Approximate values from a learned model for possibly hypothetical materials (not first-principles results).

With ML-r²SCAN, we obtain for trigonal ordered Sr0.5Ba0.5NiP (P-3m1) a Young's modulus of 105 GPa.